1. orthorhombic As<sub>2</sub>Fe<sub>4</sub>NbPZr [Pnma]: ML-r2SCAN −ε<sub>1</sub>/ε<sub>2</sub> at 633 nm 0.00